Output of a DFT surrogate for materials that may not exist (not simulated directly):

Within an ML model of a dielectric-dependent hybrid with spin–orbit coupling, LaLuO3/LaAl0.5Sc0.5O3 on LaAlO3(001) (remark: this method failed a lab check) is found to have a valence band offset ΔE_v (positive if lower in LaAl0.5Sc0.5O3) of 0.58 eV.
Within ML-r2SCAN meta-GGA, K8Sr9Li4Sn6N18 (C2/m) is found to have an estimated VBM–CBM gap of 1.45 eV.
amorphous 66.7ZrO2·19.8Al2O3·9.9HfO2·3.7Y2O3 was studied in ML-r2SCAN meta-GGA (remark: a learned potential made the glass), where its static k value equals 18.6.
Within ML-HSE06 hybrid DFT, the (11-22) facet of CaGeWO6 (#163) (from the bulk band edges) is found to have an ionization energy of 8.68 eV.